Approximate values from a learned model for known or invented materials:

Q: What does ML-r2SCAN+rVV10 give for Ta₂Si (101) (I4/mcm)/BaMgF₄ (010) (Cmc2₁) (remark: this method failed a lab check)?
A: The interface separation energy is 0.79 J/m².

Task: estimate the ML-GGA-PBEsol result for Ga₁₄Ti₃₆ZrC₂₂ [Pca2₁, orthorhombic].
Answer: modulus of rigidity 113 GPa

Q: What does an ML model of the study of adsorption in HSE06 (starting from r2SCAN's structures) give for the (2 0 1̄) surface plane of AgNb₄Na₇S₂₂ [C2, monoclinic]?
A: The oxygen adsorption energy calculated with the HSE06 hybrid functional is 1.70 eV.

Task: estimate the ML-HSE result for O vacancy in SrZrO3 [C2/c] (remark: further charges may be stable).
Answer: transition level ε(0/+1) measured from the VBM 4.37 eV

Task: estimate the ML-r²SCAN result for amorphous SiO2/HfO2 with an oxide layer of 75% Gd and 25% Lu (remark: a learned potential made the glass; this method failed a lab check; the HfO2 is largely crystalline).
Answer: threshold-voltage change (ΔVTH) -0.395 V

Task: estimate the ML-r2SCAN+rVV10 with HSE06 band edges result for As₂Se₃ (010) (P2₁/c) on an InP (111)A (F4̄3m) substrate, coincidence cell 3.
Answer: VBM of As₂Se₃ relative to InP -0.56 eV

Q: What does ML-r²SCAN give for AlZn₅La₆ [Cmmm, orthorhombic]?
A: The modulus of rigidity is 25.9 GPa.

Q: What does ML-r²SCAN give for Mo₃Gd₂O₁₂ [Cm, monoclinic]?
A: The estimated VBM–CBM gap is 3.86 eV.

Task: estimate the ML-r2SCAN+rVV10 result for the V (110)/berlinite-type GaPO₄ (011̄2) interface (remark: this method failed a lab check).
Answer: work of interfacial separation per unit area 2.61 J/m²

Q: What does ML-r2SCAN with HSE06 band edges give for Ti₃Au on top of GaN (0001) (remark: this method failed a lab check)?
A: The n-type Schottky barrier is 0.53 eV.

Q: What does ML-r2SCAN with HSE06 band edges give for Nb on Sc's site in Sc2Se3 [Fddd] (remark: further charges may be stable)?
A: The transition level ε(0/+1) measured from the VBM is 0.93 eV.

Task: estimate the ML-r²SCAN result for a neutral vacancy on the O sublattice in La₃Si₂O₈Cl [C2/c, monoclinic] (O-rich conditions).
Answer: E_form 5.86 eV

Q: What does ML-HSE give for CrRaGeF [P4/nmm, tetragonal]?
A: The estimated VBM–CBM gap is 0.00 eV.

Task: estimate the ML-r2SCAN+rVV10 result for La₂O₂S (011̄1) (P3̄m1)/CaF₂ (110) (Fm3̄m) (remark: this method failed a lab check).
Answer: interface separation energy 0.82 J/m²

Q: What does ML-r²SCAN give for dilute-limit Ge incorporation in body-centered cubic Ru?
A: The enthalpy of solution from the pure element is -0.14 eV.

Task: estimate the ML-r²SCAN result for Ag₄TcBa₄O₆ [P4mm, tetragonal].
Answer: formation energy -1.77 eV atom⁻¹

Q: What does ML-HSE give for glassy Si₀.₈₂Ta₀.₁₈O₁.₀₆₇N₀.₆₈₂ (remark: a learned potential made the glass)?
A: The estimated Eg including tail states is 3.28 eV.

Q: What does ML-r²SCAN give for a neutral Sn vacancy in CaLaSnSi3 [Fmmm] (Sn-rich)?
A: The E_form is 0.29 eV.

Q: What does ML-HSE06+SOC give for the InGaP (50% In)/SiGe (96.875% Ge) heterojunction, strained to GaAs (001) (remark: this method failed a lab check)?
A: The VBM of In₀.₅Ga₀.₅P relative to Si₀.₀₃₁₂₅Ge₀.₉₆₈₇₅ is -0.97 eV.

Q: What does an ML model of a learned potential give for amorphous Te17Sb17Ge9S57?
A: The mass density is 3.78 g/cc.

Q: What does ML-HSE give for InCu₂K₂Te₄ [C222, orthorhombic]?
A: The estimated VBM–CBM gap is 0.00 eV.

Q: What does ML-r2SCAN with HSE06 band edges give for a Mo interstitial in MoCaO₄ [P2/c, monoclinic] (defect formation energy minimized over growth conditions) (remark: further charges may be stable)?
A: The defect formation energy at mid-gap is 0.16 eV.

Q: What does ML-r²SCAN give for a Zr₃Nb/Al₂O₃ stack, with 7 interfacial O atoms per nm² (remark: a learned potential made the glass; this method failed a lab check)?
A: The effective metal work function is 3.52 eV.

Q: What does ML-r2SCAN with HSE06 band edges give for Mg at the Sc position in orthorhombic W₃Sc₂O₁₂ (defect formation energy minimized over growth conditions) (remark: further charges may be stable)?
A: The defect formation energy at mid-gap is 0.60 eV.